Predictions of a model fitted to DFT

Task: estimate the ML-r2SCAN+U result for Cr4Mo2O9 [P-3c1].
Answer: predicted band gap 2.38 eV